None of the values below was calculated or measured; each is a machine-learned estimate of what the named method would yield. Some random noise has been added.

The entry for the product of an interstitial Ta atom falling into a vacancy on the P sublattice in GaP records the ML-estimated HSE06 binding energy (separated minus paired, all defects neutral) as 2.9 eV.
Result for the first-neighbour pair formed by La at a site normally held by Cu and a vacant Cu site in cuprite Cu2O (remark: all defects neutral), ML-estimated HSE06 level, pairwise binding energy: 2.8 eV.
With the ML-estimated HSE06 functional, the pairing energy (isolated neutral defects minus neutral pair, positive if bound) for the first-neighbour pair formed by Bi on the O sublattice and one Sb atom in place of a host O atom in tetragonal SrTiO3 works out to 2.1 eV.
ML-estimated HSE06 complex binding energy (sum of the two neutral formation energies minus that of the neutral pair) for the C interstitial paired with a single Ti interstitial at nearest-neighbour distance in anatase TiO2: 2.34 eV.
Modelling a complex of the Br_O substitutional defect and the As-on-Hf substitution at nearest-neighbour separation in HfZrO4 with ML-estimated HSE06, one finds that the defect binding energy (pair and separate parts all uncharged, positive means bound) is 2.1 eV.
The ML-estimated HSE06 binding energy (energy released when two neutral defects form a neutral pair) for substitutional Mg on the Ga site and a vacant In site on neighbouring sites in InGaAs2 is about -0.17 eV.
The ML-estimated HSE06 value of the binding energy (separated minus paired, all defects neutral) for substitutional Nb on the La site and the H_i defect on neighbouring sites in rhombohedral LaAlO3 is 2.6 eV.
[ML-estimated HSE06] The pair dissociation energy (energy needed to split the neutral pair into isolated neutral defects) for an interstitial Hf atom paired with Sb at a site normally held by S at nearest-neighbour distance in ZnS is 3.4 eV.
According to ML-estimated HSE06, the association energy (energy released on pairing, with all species neutral) for an extra Li atom between lattice sites taken up by a vacancy on the As sublattice in zinc-blende AlAs equals 1.18 eV.
Next is a single Ge atom replacing B and an interstitial Pt atom side by side in cubic BN, where ML-estimated HSE06 puts the pair binding strength (energy by which the neutral pair lies below its separate neutral constituents) at about 1.66 eV.
ML-estimated HSE06 association energy (energy released on pairing, with all species neutral) for the Zn_i defect paired with B occupying one Ti site at nearest-neighbour distance in anatase TiO2: 3.85 eV.
